Estimated by a model fitted to DFT

When a film of RhSi (110) on Ag2BaSnS4 (001) is calculated with surrogate r²SCAN+rVV10 (remark: this method failed a lab check: work of separation), the W_sep is 0.97 J/m2.
We ran surrogate r²SCAN+rVV10 on a film of Dy (10-10) on TbAs (100) and found that its W_sep is 1.8 J/m2.
When Cmcm NiB(010) on P63/mmc ScTe(10-11) is calculated with surrogate r²SCAN+rVV10, the W_sep is 2.27 J/m2.
We ran surrogate r²SCAN+rVV10 on a film of Ru (10-10) on TiB (001) and found that its W_sep is 5.36 J/m2.
When a film of GaSb (110) on KLaO2 (10-14) is calculated with surrogate r²SCAN+rVV10, the W_sep is 0.37 J/m2.
We ran surrogate r²SCAN+rVV10 on P4/nmm Bi2OS2(001) on Fm-3m CaSe(100) and found that its W_sep is 0.36 J/m2.
When P-62m Pd2Si(0001) on P63/mmc Ta4AlC3(0001) is calculated with surrogate r²SCAN+rVV10, the W_sep is 4.43 J/m2.
We ran surrogate r²SCAN+rVV10 on a film of ZrSi2 (010) on LaRu2 (110) and found that its W_sep is 4.79 J/m2.
We ran surrogate r²SCAN+rVV10 on a film of V6Si5 (110) on SnO2 (101) (remark: this method failed a lab check: work of separation) and found that its W_sep is 2.95 J/m2.
We ran surrogate r²SCAN+rVV10 on Pnma ZrGe(110) on Pm-3m ZrRu(110) and found that its W_sep is 3.14 J/m2.
When R-3m Pt2Te3(0001) on P63/mcm Sc5Si3(0001) is calculated with surrogate r²SCAN+rVV10, the W_sep is 1.71 J/m2.
We ran surrogate r²SCAN+rVV10 on a film of V6Si5 (011) on ZnF2 (110) (remark: this method failed a lab check: work of separation) and found that its W_sep is 1.31 J/m2.